compound  symmetry  functional  elastic constant (C12) [GPa]
Pb10Fe7O3  P-6m2  ML-r²SCAN  46
orthorhombic MgB2C2  Pnnm  ML-r²SCAN  67
triclinic Ni3CoMnO6  P-1  ML-r2SCAN+U  129
tetragonal Lu2WO6  P4_2/mnm  ML-r²SCAN  177
tetragonal Y4ZnFeRu2  I4/mmm  ML-r²SCAN  57
monoclinic Sr2NbAu  P2_1/m  ML-r²SCAN  27
orthorhombic Mg2PtGa3  Cmcm  ML-r²SCAN  59
orthorhombic CsSb(SO4)2  P2_12_12_1  ML-r²SCAN  14